## Ca4Se2O9 [P-3c1], (10-14) surface
ML-r²SCAN results
surface formation energy: 0.54 J/m²

## P42/mnm ZnF2(110) on Cm ScAl3N4(010) [wurtzite (11-20)]
ML-r2SCAN+rVV10 with HSE06 band edges results
VBO (film − the substrate): -2.31 eV

## MgWO4 [P2/c, monoclinic], antisite W on the Mg sublattice, in the growth that favours it most
ML-r2SCAN with HSE06 band edges results
remark: further charges may be stable
defect formation energy E^f for a mid-gap Fermi level: -1.33 eV

## Sn3GeBi4Sb12As12 [P-3m1]
ML-r²SCAN results
predicted bandgap: 0.00 eV

## NbO(AsO4) [P4/n]
ML-r²SCAN results
static dielectric constant: 13.7

## CaZn4 (1 0 1) [I4/mmm, tetragonal]
ML-r²SCAN results
E_vac − E_F: 3.17 eV

## Pmmn Cu3Al(001) on I-42m Zr3GeO8(101)
ML-r2SCAN+rVV10 with HSE06 band edges results
remark: this method failed a lab check
Schottky barrier to the conduction band: 1.63 eV

## AlGe3N5 [Cc, monoclinic]
ML-r²SCAN results
electronic dielectric constant: 4.87

## Y2Au6Zn [P-3m1, trigonal]
ML-r²SCAN results
predicted bandgap: 0.00 eV

## melt-quenched amorphous HfO1.24N0.507
ML-r2SCAN with HSE06's shift results
remark: a learned potential made the glass; this method failed a lab check
predicted E_g (Tauc): 3.65 eV

## melt-quenched amorphous In41Zn18Te10Se31
ML-r2SCAN+rVV10 results
remark: a learned potential made the glass
density ρ: 5.91 g cm⁻³

## Nb3P2N2 (10-11) [P-6m2, hexagonal]
ML-GGA-PBEsol results
surface formation energy: 1.78 J/m²

## SiO(SO4) [Ima2, orthorhombic]
ML-r2SCAN0 results
remark: without LO-TO splitting
maximum zone-center phonon frequency (no LO-TO splitting): 1347 cm^-1

## CdTe(110) with an ErGa2 overlayer
ML-r²SCAN results
γ_int: 0.27 J/m²

## monolayer WSSe (Se side down)/Zr(0001) interface
ML-r2SCAN+rVV10 with HSE06 band edges results
remark: this method failed a lab check
Schottky barrier to the conduction band: 0.73 eV

## TiSi2N4 [R-3m, rhombohedral]
ML-HSE06+D3 results
predicted bandgap: 1.97 eV

## monolayer phosphorene/Ir(111) interface
ML-r2SCAN+rVV10 results
unrelaxed work of separation W_sep: 3.42 J/m²

## amorphous La50Mo50 oxynitride with 48% N
ML-r2SCAN+rVV10 results
remark: a learned potential made the glass
density ρ: 6.08 g cm⁻³

## Mg14NiAsO16 [P4/mmm]
ML-HSE06 results
electronic dielectric constant: 3.51

## Ba5Ca9Ge6C4 [P21]
ML-r²SCAN results
modulus of elasticity in shear: 20.3 GPa

## MoP2(010) (Cmc21) on VRh3(100) (Pm-3m)
ML-r2SCAN+rVV10 results
remark: this method failed a lab check
W_sep: 3.82 J/m²

## amorphous Fe50Sr35B10Al5 oxynitride with 46% N
ML-r2SCAN+rVV10 results
remark: a learned potential made the glass
formation energy: -1.68 eV per atom

## BiAl2Se4 [P4/nnc, tetragonal], substitutional P impurity at the Se site, in the growth that favours it most
ML-r2SCAN+rVV10 with HSE06 band edges results
remark: further charges may be stable
defect formation energy E^f for a mid-gap Fermi level: 0.70 eV

## Hf2Ti6Ge [P-3m1]
ML-r²SCAN results
modulus of elasticity in shear: 53 GPa